Estimated by a model fitted to DFT

{"compound": "HfO2", "space_group": "Pca21", "system": "La on Hf's site next to interstitial Na", "method": "ML-predicted HSE06", "E_bind (neutral defects, energy released on pairing) [eV]": 5.25}
{"compound": "β-silicon nitride", "system": "complex of gallium replacing silicon and lithium at an interstitial site", "method": "estimated HSE06", "E_bind (EF at the CBM, energy released on pairing) [eV]": -0.13}
{"compound": "diamond cubic silicon", "space_group": "Fd-3m", "system": "complex of a substitutional silver atom and a substitutional magnesium atom", "method": "surrogate HSE06", "E_bind (EF at the CBM, energy released on pairing) [eV]": 1.01}
{"compound": "3C-silicon carbide", "system": "complex of hydrogen at an interstitial site and manganese at an interstitial site", "method": "surrogate HSE06", "E_bind (H_{i}^+ + Mn_{i}^+ -> (H_{i}-Mn_{i})^2+, energy released on pairing) [eV]": 0.78}
{"compound": "ZB gallium(III) arsenide", "system": "complex of an arsenic antisite on the gallium site and lutetium replacing gallium", "method": "ML-predicted HSE06", "E_bind (EF at midgap, energy released on pairing) [eV]": 0.09}
{"compound": "α-quartz silicon dioxide", "space_group": "P3221", "system": "complex of a vacancy on the oxygen sublattice and nitrogen at an interstitial site", "method": "estimated HSE06", "E_bind (neutral defects, energy released on pairing) [eV]": 2.31}
{"compound": "β-gallia", "system": "complex of magnesium replacing gallium and niobium replacing gallium", "method": "ML-predicted HSE06", "E_bind (neutral defects, energy released on pairing) [eV]": 3.33}
{"compound": "wurtzite aluminum nitride", "space_group": "P63mc", "system": "complex of manganese replacing aluminum and lithium at an interstitial site", "method": "ML-estimated HSE06", "E_bind (EF at the VBM, energy released on pairing) [eV]": -1.07}
{"compound": "monoclinic ZrO2", "space_group": "P21/c", "system": "Sc on Zr's site next to a vacancy of Zr", "method": "ML-HSE06", "E_bind (Sc_{Zr}^- + V_{Zr}^- -> (Sc_{Zr}-V_{Zr})^2-, energy released on pairing) [eV]": 0.04}
{"compound": "wurtzite gallium(III) nitride", "system": "complex of boron replacing gallium and tellurium replacing nitrogen", "method": "ML-predicted HSE06", "E_bind (B_{Ga}^0 + Te_{N}^+ -> (B_{Ga}-Te_{N})^+, energy released on pairing) [eV]": 1.21}
{"compound": "bixbyite indium sesquioxide", "system": "complex of carbon replacing oxygen and sulfur replacing oxygen", "method": "ML-HSE06", "E_bind (C_{O}^6+ + S_{O}^2+ -> (C_{O}-S_{O})^8+, energy released on pairing) [eV]": -2.28}